Estimates, from a fitted model

# ML-estimated band gap [electron volts]; ML-estimated formation enthalpy [eV/atom]; ML-estimated temperature of fusion [K]; ML-estimated Debye temperature [K]; ML-estimated volume per atom [Å³]
Zn0.99Mg0.01Te: 2.30 -0.61 1500 224 28.2
Cd₀.₈In₂.₁Na₀.₀₉₉K₀.₀₀₁Te₄: 1.16 -0.44 1000 156 34.6
TaSF₁₁: 6.90 -2.52 260 176 14.51
Be₃Al₁.₆V₀.₄Si₆O₁₈: 5.10 -3.13 1800 762 11.60
Rb₀.₇₅Tl₀.₂₅TbZnTe₃: 1.53 -1.15 1300 155 33.4
GaN₀.₉₉₉₇C₀.₀₀₀₃: 3.37 -0.75 2500 636 11.46
KEuGeSe4: 1.39 -1.21 1100 164 28.8
YbB0.97Co0.03O3 [R-3c]: 3.93 -3.30 2000 465 10.89
Ba₃Fe₀.₉₅Au₀.₀₅S₄Cl: 1.63 -2.01 1500 231 27.5
AsCl₁.₂H₁.₈: 4.32 -0.29 240 166 18.73
Rb₆InW₃Cl₂₁: 1.61 -1.62 760 150 28.1
C₁₂H₆Te₆: 1.77 0.39 630 181 17.63
Cr₂.₀₄Se₂.₄S₀.₆: 0.84 -0.75 1400 293 18.68
VZnAgS₄: 1.17 -0.71 1100 237 20.9
Er₀.₉₅Eu₀.₀₅LaO₃ [Pnma]: 4.97 -3.87 2500 399 15.09
Ni₀.₄Zn₀.₆SeO₄: 3.85 -1.10 1000 377 12.25
MoSeBr₄: 1.66 -0.53 510 128 30.5
Ba2Sb2S3O2: 2.40 -1.72 1200 214 24.5
Cd2BiPO6: 3.34 -1.82 1300 314 13.51
Zn₀.₀₆Cd₀.₉₄Se: 1.76 -0.73 1400 187 27.7
Cd₃Te₂WO₁₀: 3.78 -1.52 1200 263 14.54
Be₀.₄₅₇₅Zn₀.₁₅₂₅Mn₀.₄₅Fe₁.₉₄O₄ [Fd3̄m]: 1.60 -1.94 1700 569 10.32
Al₉NaTe₁₄: 2.04 -0.68 1100 184 31.9
O4H2FSe4: 3.40 -0.69 490 217 14.86
MoBrO: 1.94 -1.40 1200 234 19.27
Co₀.₀₈Fe₁.₉₂O₃: 2.11 -1.69 1700 575 10.11
Ca₅Si₈O₂₁: 7.37 -3.28 1600 734 10.36
Zn₂GeSe₄: 2.11 -0.64 1200 251 23.8
Na₄CeMoBrO₆: 2.81 -2.40 1200 317 16.23
Na0.5K1.5Si2S5: 3.78 -1.18 850 248 25.2
Cs₂Sn₃Sb₂Te₁₀: 0.75 -0.40 770 128 38.3
Er₃Mg₀.₂₅Cd₀.₂₅GeS₇: 2.54 -1.73 1500 287 21.1